Machine-learning estimates for real and hypothetical materials.

| crystal | symmetry | theory | remark | result |
|---|---|---|---|---|
| amorphous In55P22Si12Ga11 oxide | - | ML-r2SCAN+rVV10 | a learned potential made the glass | volumetric mass density 5.14 g cm⁻³ |
| MgTi5Si3Pt3 | Immm, #71 | ML-r2SCAN | - | estimated energy gap 0.00 eV |